Estimates, from a fitted model

For each compound: ML-estimated lattice parameter a [Å]; ML-estimated mean atomic volume [Å³]
cubic SmFe4Bi12 (Im-3, No. 204): 9.6 26
ErSiAs (P4/nmm, tetragonal): 4.06 20
HfAl<sub>1.89</sub>Cr<sub>0.11</sub> (P6<sub>3</sub>/mmc, hexagonal): 5.87 17.3
Cu2RuH2 (I4/mmm): 3.49 8.7
La0.99Cr0.01B2 (P6/mmm): 3.68 14.0
Ga<sub>5</sub>F<sub>6</sub> (I4<sub>1</sub>/a, tetragonal): 9.3 15.8
BaP (P4/mmm, tetragonal): 7.1 33
Sr<sub>2</sub>LiLaSi<sub>4</sub>O<sub>12</sub> (Pm-3m, cubic): 8.3 13.3
Mn<sub>3</sub>Co<sub>0.45</sub>Ge<sub>0.55</sub>S<sub>0.86</sub> (Pm-3m, cubic): 4.97 13.9
Nd<sub>0.01</sub>Pr<sub>0.99</sub>RuPO (P4/nmm, tetragonal): 4.03 16.7
CuGa0.03Sn0.97 (P63/mmc): 4.48 18.6
NbHoHf (Im-3m, cubic): 3.68 24
Nb2Ni (I4/mcm): 6.29 15.6
Lu<sub>3</sub>S<sub>4</sub>BrO<sub>12</sub> (P6<sub>3</sub>, hexagonal): 9.8 16.1
LaO<sub>0.77</sub>F<sub>0.23</sub>BiSe<sub>2</sub> (P4/nmm, tetragonal): 4.15 25
Ag<sub>3</sub>SBr<sub>0.6</sub>I<sub>0.4</sub> (Pm-3m, cubic): 7.7 23
Ba<sub>3</sub>Nb<sub>6</sub>Ge<sub>4</sub>O<sub>26</sub> (P-62m, hexagonal): 8.1 14.2
NdPdAg (P-62m, hexagonal): 6.9 21
V<sub>0.87</sub>CoSb<sub>0.99</sub>Te<sub>0.01</sub> (F-43m, cubic): 6.5 16.4
NdBH<sub>6</sub> (R-3m, rhombohedral): 6.17 9.3
YbSbRh (F-43m, cubic): 6.5 21
BaCaGe (P4/nmm, tetragonal): 5.31 33
Rb3P (P63/mmc): 6.09 41
Zr<sub>0.8</sub>Ti<sub>0.2</sub>S<sub>2</sub> (P-3m1, trigonal): 4.09 22